# Machine-learning estimates for known or invented materials (not simulated directly)

compound  space group  system  theory  remark  result
melt-quenched amorphous In17Ge27Te47Se9 (at.%)  -  -  ML-r2SCAN meta-GGA  a learned potential made the glass  εs 25.3
Ba3Bi2Ce2Fe4O16  C2/c  -  ML-r2SCAN+U  -  G-modulus 47.6 GPa
HfMo2 on AlN(000-1)  -  -  ML-r2SCAN with HSE06 band edges  this method failed a lab check  Ec − EF at the interface 1.21 eV
Ca0.37Sb0.32C0.23H0.08 glass (ρ = 2.895 g/cm³)  -  -  ML-r2SCAN+rVV10  a learned potential made the glass  Young's modulus 89 GPa
Fm-3m Pt(100) on R-3m TlErS2(0001), fit 2  -  -  ML-r2SCAN+rVV10 with HSE06 band edges  this method failed a lab check; 4f levels left out  Ec − EF at the interface 1.55 eV
MgSe2Zn  Pna2_1  Li_Mg center  ML-HSE06 hybrid DFT  further charges may be stable  trap level Et − Ev (0/-) 0.41 eV
Cu2OS2Sn  Cmc2_1  (110) slab  ML-r2SCAN+rVV10  -  surface formation energy 0.46 J m⁻²
Hg solute in Ag at 750 K  -  -  ML-r2SCAN meta-GGA  -  GB segregation free energy -0.13 eV
CaGe(H2PO2)6  R-3  -  ML-HSE06 hybrid DFT  -  high-frequency relative permittivity 2.41
Hf  P6_3/mmc  rhodium dissolved at low concentration  ML-r2SCAN meta-GGA  -  solution energy referenced to the solute's elemental chemical potential -0.20 eV
Hf3RuZn2  P4/mmm  -  ML-r2SCAN meta-GGA  -  G-modulus 71 GPa
InGaAs (43.75% In)–GaAs heterointerface on a (001) In0.625Al0.375P substrate  -  -  ML-HSE06 + spin-orbit coupling  this method failed a lab check  conduction band offset ΔEc (positive if lower in In0.4375Ga0.5625As) 0.28 eV